Y3Pt12Ga in P4/mmm
functional: ML-r²SCAN
estimated energy band gap: 0.00 eV

Cs3V2Br9 in P6_3/mmc
functional: ML-r2SCAN+U+rVV10
remark: without LO-TO splitting
highest phonon wavenumber at q = 0 (without LO–TO splitting): 282 1/cm

Al (110)/Cu3VSe4 (110) stack
functional: ML-r2SCAN+rVV10
remark: this method failed a lab check
separation work: 1.13 J/m2

Hf14H18VN12O8 in C2/m
functional: ML-HSE06
estimated energy band gap: 2.23 eV